Crystal, Symmetry, Case, Method, Remark, Result
B-terminated aluminium diboride-type NbB2(0001) covered by Pb(111), -, -, ML-r²SCAN+rVV10, this method failed a lab check, equilibrium contact angle 0 °
orthorhombic YAgSb2Pd2Au2, Pmmm, -, ML-r2SCAN, -, mean interband ε″ (800–2500 nm) 32
tetragonal AuPt4Ca5, P4/mmm, -, ML-r2SCAN, -, total DOS at the Fermi energy 0.22 per eV per atom
CH4BaN6O4, P-1, -, ML-r²SCAN+rVV10 shifted to the HSE06 gap, -, long-wavelength refractive index 1.8
tetragonal SiNi8B7Pd4, P4/mbm, -, ML-r2SCAN, -, characteristic Debye temperature Θ 472 K
tetragonal V2O5, I4/mmm, "neutral oxygen vacancy, O-rich limit", ML-r2SCAN, -, ΔE_f without atomic relaxation 3.3 eV
trigonal Hf3GaN, P31m, -, ML-r2SCAN, -, total DOS at the Fermi energy calculated with SOC 0.46 per eV per atom
monoclinic PdCo2Y2, C2/c, -, ML-r2SCAN, -, lowest plasma frequency ω_p 1.6 eV
"silicon zirconium oxynitride glass (Zr/(Si+Zr) = 0.18, N/(N+O) = 0.83)", -, -, ML-r²SCAN+rVV10, a learned potential made the glass, mean number of nearest neighbours around a cation 4.3
monoclinic Rb2Ge3Br8, C2/m, -, ML-r²SCAN+rVV10 shifted to the HSE06 gap, -, optical anisotropy Δn (589 nm) 0.05
tetragonal SnTc4Co, P4/mmm, -, ML-r2SCAN, -, solar absorptance α_s (opaque) 35 %
monoclinic Al3NiEr3, C2/m, -, ML-r2SCAN, -, ρλ product along the best axis 14 ×10⁻¹⁶ Ω m²